Machine-learning estimates, not calculations

| compound | functional | remark | work of separation [J m⁻²] |
|---|---|---|---|
| Fm-3m NdSb (100) deposited on I-42d AgAlTe2 (110) | ML-r2SCAN+rVV10 | this method failed a lab check: work of separation | 0.65 |
| Fddd TiGe2 (111) deposited on Cmcm TiSi2 (010) | ML-r2SCAN+rVV10 | - | 2.73 |
| P63/mcm Ti5Si3(10-10) on P-43m Cu3TaS4(100) | ML-r2SCAN+rVV10 | this method failed a lab check: work of separation | 2.43 |
| Pm-3m NiAl(110) on R-3m KPrS2(10-14) | ML-r2SCAN+rVV10 | this method failed a lab check: work of separation | 0.91 |
| Fm-3m Rh (100) deposited on Pnma SrCO3 (101) | ML-r2SCAN+rVV10 | this method failed a lab check: work of separation | 0.81 |
| P63/mmc Hf (0001) deposited on Cmcm TiSi2 (001) | ML-r2SCAN+rVV10 | - | 4.17 |
| Im-3m K(110) on Fd-3m Si(111) | ML-r2SCAN+rVV10 | this method failed a lab check: work of separation | 1.32 |
| Cmcm Fe3Al2Si4 (010) deposited on Fm-3m BaTe (100) | ML-r2SCAN+rVV10 | this method failed a lab check: work of separation | 0.82 |
| Co(0001) on ZrN(001) (rock salt structure) | ML-r2SCAN+rVV10 | this method has passed no lab check, and failed one on pairs that react | 2.91 |
| Y-terminated YB2 (11−21) with an Al3Sc (111) overlayer | ML-r2SCAN+rVV10 | this method has passed no lab check, and failed one on pairs that react | 1.77 |
| Pnma SrGd2O4 (001) deposited on F-43m BeS (110) | ML-r2SCAN+rVV10 | - | 1.16 |
| Pm-3m NbRh3 (100) deposited on I-4 Ni3P (100) | ML-r2SCAN+rVV10 | - | 4.34 |